Surrogate-model predictions

* ferroelectric orthorhombic HfO2, Na_i defect directly beside the O vacancy: surrogate HSE06 binding energy of the +3 complex -0.03 eV